Estimates, from a fitted model

For each compound: ML-estimated mean atomic volume [Å³]; ML-estimated elastic modulus [GPa]; ML-estimated melting point [K]; ML-estimated formation enthalpy [eV atom⁻¹]
Tb2Ti2Se0.12S1.88O5: 14.97 159 1900 -3.18
CoN2S6Cl2O4 (space group Pmc2_1): 20.2 23.9 506 -0.45
CeAs2: 23.5 114 1719 -1.14
Nd5Tl3: 30.1 56 1418 -0.47
bromine chloride: 30.6 11.9 219 -0.12
MoO2H2: 8.63 103 765 -1.14
Sn8Co13Sb3: 15.88 180 1342 -0.13
(O2)TiCl5: 24.1 15.4 329 -1.30
CdNa2Br2N2O12 (space group Pnnm): 14.25 37.2 635 -0.62
Mo2NbCsO9: 17.23 48.2 1237 -2.29
Ga2Ba2Ir: 28.0 48.8 1156 -0.54
Cu4Gd3Ge4: 17.84 146 1669 -0.63
RbGdF4: 16.68 62 1237 -3.96
FeGd6P2 (space group P-62m): 25.0 86 1554 -0.79
La3Si3Sn2O12F: 14.39 110 1549 -3.15
B5CuGdO19Pr6: 12.32 133 1837 -3.27
Ca3BCBr2N: 21.0 55 1355 -1.42
ReZn2MnO6: 11.05 137 1327 -1.81
Fe2K4Rb2O5: 20.3 35.8 1073 -1.55
K3Sb11: 35.2 25.8 704 -0.21
Al4C8S3: 12.84 160 1637 -0.28
SrHN (space group P6/m): 14.88 66 1044 -0.76
Ir2K2AsHTe10: 29.4 33.8 904 -0.38
MoCa3O6: 12.91 157 2280 -2.94